# Machine-learning estimates for materials that may not exist

formula  symmetry  functional  mh* [m_e]
NaAg2AlF6 (sodium silver aluminum fluoride)  R-3  ML-r²SCAN  17.2